Values estimated by a neural network for materials that may not exist (not calculations):

[ML-r²SCAN] Mg-Ag-Au compound Mg6AgAu5 [Cmmm, orthorhombic]: ρλ product along the least favorable axis = 10.9 ×10⁻¹⁶ Ω m²
[ML-r²SCAN] Hf-Fe-Au compound HfFeAu4 [P4/mmm, tetragonal]: ρλ product along the least favorable axis = 38.5 ×10⁻¹⁶ Ω m²
[ML-r²SCAN] V4WS8 (vanadium tungsten sulfide) [R-3m, rhombohedral]: ρλ product along the least favorable axis = 141 ×10⁻¹⁶ Ω m²
[ML-r²SCAN] Zn-Ag-In compound ZnAg2In2 [P-3m1, trigonal]: ρλ product along the least favorable axis = 16.3 ×10⁻¹⁶ Ω m²
[ML-r2SCAN+rVV10] Be3Zn3AsSe3S2 [P2/m]: ρλ product along the least favorable axis = 365 ×10⁻¹⁶ Ω m²
[ML-r²SCAN] Y9Ag2PdAu6 [I4/mmm]: ρλ product along the least favorable axis = 15.8 ×10⁻¹⁶ Ω m²
[ML-r²SCAN] Ba-Ga-Al compound Ba6Ga2Al [Immm, orthorhombic]: ρλ product along the least favorable axis = 87 ×10⁻¹⁶ Ω m²
[ML-r²SCAN] Nb3V5Pt4B8 (niobium vanadium platinum boride) [Pm, monoclinic]: ρλ product along the least favorable axis = 32.0 ×10⁻¹⁶ Ω m²
[ML-r²SCAN] Hf4SiAs [P4/mmm, tetragonal]: ρλ product along the least favorable axis = 36.6 ×10⁻¹⁶ Ω m²
[ML-r²SCAN] La9Cu3B2 (lanthanum copper boride) [P-3m1, trigonal]: ρλ product along the least favorable axis = 30.7 ×10⁻¹⁶ Ω m²
[ML-r²SCAN] CaY4Zn5 [P4/mmm]: ρλ product along the least favorable axis = 22.4 ×10⁻¹⁶ Ω m²
[ML-r²SCAN] Hf-Pd-Al compound Hf3Pd3Al2 [Cmcm, orthorhombic]: ρλ product along the least favorable axis = 27.7 ×10⁻¹⁶ Ω m²
[ML-r²SCAN] Y-Mg-Zn-Al compound Y3Mg3ZnAl2 [P-62m, hexagonal]: ρλ product along the least favorable axis = 44.7 ×10⁻¹⁶ Ω m²
[ML-r²SCAN] B2SbOs5W4N [P4/mbm, tetragonal]: ρλ product along the least favorable axis = 52 ×10⁻¹⁶ Ω m²
[ML-r²SCAN] Ca3In2SiSn18 [Cmce, orthorhombic]: ρλ product along the least favorable axis = 26.5 ×10⁻¹⁶ Ω m²
[ML-r²SCAN] Sr-Au-Zn-Sn compound Sr2Au4Zn3Sn [P-4m2, tetragonal]: ρλ product along the least favorable axis = 39.9 ×10⁻¹⁶ Ω m²